# ML estimates

With ML-r²SCAN, we obtain for Mn4MgS8 (space group F-43m) a volume per atom of 19.3 Å³/atom.
Calculations on CaBe2Sb2 (space group P-3m1) (at 300 K) with ML-r²SCAN+rVV10 yield an upper cut-off frequency enclosing 90% of the integrated spectral thermal conductivity κ(ω) of 122 cm-1.
With ML-r²SCAN, we obtain for V12Ga8Fe3W (space group P4mm) a DOS(EF) of 0.563 per eV per atom.
With ML-r²SCAN, we obtain for Ir5Cr2V (space group Immm) a longitudinal wave speed cL of 5.51 km s⁻¹.
With ML-r²SCAN, we obtain for Ba4Ge6Rh9 (space group P-6m2) an interband imaginary permittivity ε″ at 0.5 eV of 52.
Calculations on amorphous B55Al33Ni12 oxide with ML-r²SCAN+rVV10 (remark: a learned potential made the glass) yield a mean nearest-neighbour bond distance of 1.623 Å.
With ML-r²SCAN, we obtain for Ta5Si3Ge2Pd3Pt2 (space group Cmcm) a worst-axis resistivity scaling figure of merit ρ0 × λ of 36.3 ×10⁻¹⁶ Ω m².
With ML-r²SCAN, we obtain for MgTi2O5 (magnesium dititanate) (space group Cmcm) a polaron binding energy E_pol (electron) of 320 meV.